Machine-learning estimates, not calculations

[ML-estimated r2SCAN+rVV10] Au(100) [Fm3̄m]/Ba₂CaWO₆(112) [I4/m] stack (remark: this method failed a lab check: work of separation): W_sep = 1.1 J m⁻²
[ML-estimated r2SCAN+rVV10] Ca₂Nb₂O₇(110) [Fd3̄m]/Dy₂O₃(110) [Ia3̄] stack: W_sep = 1.4 J m⁻²
[ML-estimated r2SCAN+rVV10] P63/mmc Er(0001) on Cmcm MgTi2O5(001) (remark: this method failed a lab check: work of separation): W_sep = 2.8 J m⁻²
[ML-estimated r2SCAN+rVV10] Pnma MoGe2(001) on R-3m CuInO2(01-12) (remark: this method failed a lab check: work of separation): W_sep = 2.1 J m⁻²
[ML-estimated r2SCAN+rVV10] F-43m GaP(110) on I4/mmm Ba2ZrS4(001): W_sep = 0.5 J m⁻²
[ML-estimated r2SCAN+rVV10] Nb(110) on Li2SiO3(100) (lithium metasilicate structure) (remark: this method failed a lab check: a work of adhesion's change between two substrates): W_sep = 0.7 J m⁻²
[ML-estimated r2SCAN+rVV10] AlAs(110) [F4̄3m]/CuAlSe₂(103) [I4̄2d] stack: W_sep = 0.7 J m⁻²
[ML-estimated r2SCAN+rVV10] Y₂BiO₂(001) [I4/mmm]/In(001) [I4/mmm] stack: W_sep = 2.2 J m⁻²
[ML-estimated r2SCAN+rVV10] Li(110)/O-ended delafossite-structured PtCoO₂(011̄1) interface (remark: this method has passed no lab check, and failed one on pairs that react): W_sep = 3.5 J m⁻²
[ML-estimated r2SCAN+rVV10] ScSb(100) [Fm3̄m]/CoSi₂(110) [Fm3̄m] stack: W_sep = 1.8 J m⁻²
[ML-estimated r2SCAN+rVV10] Co₂MnAl(111) [Fm3̄m]/ScVO₄(101) [I4₁/amd] stack (remark: this method failed a lab check: work of separation): W_sep = 1.9 J m⁻²
[ML-estimated r2SCAN+rVV10] P63/mmc MoS2(0001) on P-3m1 Hf2N2S(0001): W_sep = 0.4 J m⁻²
[ML-estimated r2SCAN+rVV10] Pm-3m TmIn3(100) on Fm-3m NaF(100) (remark: this method failed a lab check: work of separation): W_sep = 0.7 J m⁻²
[ML-estimated r2SCAN+rVV10] P4/mbm V3B2(100) on Cmce BaSiN2(010) (remark: this method failed a lab check: work of separation): W_sep = 0.8 J m⁻²
[ML-estimated r2SCAN+rVV10] LaPb₃(110) [Pm3̄m]/V₃Ge(100) [Pm3̄n] stack: W_sep = 2.3 J m⁻²
[ML-estimated r2SCAN+rVV10] Pm-3n Nb3Ge(111) on R-3m KDyS2(0001) (remark: this method failed a lab check: work of separation): W_sep = 0.4 J m⁻²
[ML-estimated r2SCAN+rVV10] SrSn(111) [Cmcm]/YSi₂(101̄1) [P6/mmm] stack: W_sep = 1.2 J m⁻²
[ML-estimated r2SCAN+rVV10] Tc(0001) [P6₃/mmc]/TaB₂(0001) [P6/mmm] stack: W_sep = 5.5 J m⁻²
[ML-estimated r2SCAN+rVV10] NiSi(011) [Pnma]/K₂PdCl₄(111) [P4/mmm] stack (remark: this method failed a lab check: work of separation): W_sep = 1.3 J m⁻²
[ML-estimated r2SCAN+rVV10] F-43m SiGe(110) on Amm2 BaTiO3(010): W_sep = 1.7 J m⁻²
[ML-estimated r2SCAN+rVV10] PtAl(111) [P2₁3]/SrBr₂(100) [P4/n] stack (remark: this method failed a lab check: work of separation): W_sep = 0.8 J m⁻²
[ML-estimated r2SCAN+rVV10] Nb(100) [Im3̄m]/Ti₄O₅(100) [I4/m] stack: W_sep = 2.9 J m⁻²
[ML-estimated r2SCAN+rVV10] Mo(110) [Im3̄m]/HfIr₃(100) [Pm3̄m] stack: W_sep = 6.1 J m⁻²
[ML-estimated r2SCAN+rVV10] V(110)/TaN-ended TaN(0001) (ε-TaN type) interface (remark: this method has passed no lab check, and failed one on pairs that react): W_sep = 4.8 J m⁻²